# A fitted model's guesses (not simulated directly)

ML-HSE06 run on Ac2CuO4 (P4/nmm) finished: electronic contribution to the polarizability = 14.4 Å³ per formula unit
ML-HSE06 run on Al7Si7BiS21O2 (No. 1) finished: electronic contribution to the polarizability = 73 Å³ per formula unit
ML-HSE06 run on NaYNiMoO6 (P21) finished: electronic contribution to the polarizability = 14.6 Å³ per formula unit
ML-HSE06 run on AgSc3GeSe7 (No. 173) finished: electronic contribution to the polarizability = 47.8 Å³ per formula unit
ML-r2SCAN+U and HSE06 run on WSnCrO6 (No. 102) finished: electronic contribution to the polarizability = 14.1 Å³ per formula unit
ML-HSE06 run on CdSiF6 (No. 148) finished: electronic contribution to the polarizability = 6.17 Å³ per formula unit
ML-r²SCAN run on SnNa4Se4 (No. 114) finished: electronic contribution to the polarizability = 30.1 Å³ per formula unit
ML-r2SCAN+rVV10 and HSE06 run on SrCaZn2F8 (I-4) finished: electronic contribution to the polarizability = 10.7 Å³ per formula unit
ML-HSE06 run on ZnSi4N8 (No. 166) finished: electronic contribution to the polarizability = 18.0 Å³ per formula unit
ML-HSE06 run on Mg4MnTe4Se (I-4) finished: electronic contribution to the polarizability = 43.2 Å³ per formula unit
ML-r²SCAN run on TiW2Pb3O9 (No. 8) finished: electronic contribution to the polarizability = 37.4 Å³ per formula unit
ML-HSE06 run on BaRaZn2F8 (I-4) finished: electronic contribution to the polarizability = 13.5 Å³ per formula unit
ML-r²SCAN run on Zr6NS8O33F9 (P1) finished: electronic contribution to the polarizability = 48.9 Å³ per formula unit
ML-r²SCAN run on NGe (No. 198) finished: electronic contribution to the polarizability = 4.63 Å³ per formula unit
ML-r²SCAN run on Nb2Ba2O7 (No. 12) finished: electronic contribution to the polarizability = 21.6 Å³ per formula unit
ML-HSE06 run on SnZnRb2F6 (No. 225) finished: electronic contribution to the polarizability = 14.2 Å³ per formula unit